A fitted model's guesses for known or invented materials (not first-principles results)

| formula | functional | remark | result |
|---|---|---|---|
| BiSc0.5Al0.5O3/Ba0.5Ca0.5Hf0.25Ti0.75O3 heterojunction, pseudomorphic on Sr0.5Ca0.5HfO3(001) | an ML model of a dielectric-dependent hybrid+SOC | this method failed a lab check | electron barrier from the first layer into the second -0.37 eV |
| SnO monolayer/Nb2CS2 interface | ML-r²SCAN+rVV10 with HSE06 band edges | this method failed a lab check | electron barrier 3.14 eV |